Surrogate-model predictions

Within estimated r²SCAN+rVV10, a tetragonal TiAl$_{3}$(001)/hexagonal C(0001) stack is found to have a work of separation per unit area of 0.7 J/m^2.

Within estimated r²SCAN+rVV10, the interface between Sb(0001) and Mo-terminated A15-structured Mo$_{3}$Si(110) (remark: this method has passed no lab check, and failed one on pairs that react) is found to have an interface separation energy of 3.15 J/m^2.

Within estimated r²SCAN+rVV10, a fcc Cu(110)/cubic Ir(100) stack is found to have a work of separation per unit area of 4.19 J/m^2.

Within estimated r²SCAN+rVV10, an orthorhombic SrCaSi(001)/cubic NaBr(100) stack is found to have a work of separation per unit area of 0.5 J/m^2.

Ru(0001) on Ti-ended CaTiO3(010) (orthorhombic perovskite structure) was studied in estimated r²SCAN+rVV10 (remark: this method failed a lab check: a work of adhesion's change between two substrates), where its interface separation energy equals 1.83 J/m^2.

a TaN(11$\bar{2}$0) [P$\bar{6}$m2]/hexagonal ZnS(0001)A stack was studied in estimated r²SCAN+rVV10 (remark: this method failed a lab check: work of separation), where its work of separation per unit area equals 1.65 J/m^2.

a hexagonal NbAu$_{2}$(10$\bar{1}$0)/hexagonal Ho(10$\bar{1}$1) stack was studied in estimated r²SCAN+rVV10, where its work of separation per unit area equals 3.83 J/m^2.

Immm Ti3B4(001) on Pm-3m Pd3Sn(110) was studied in estimated r²SCAN+rVV10, where its work of separation per unit area equals 3.76 J/m^2.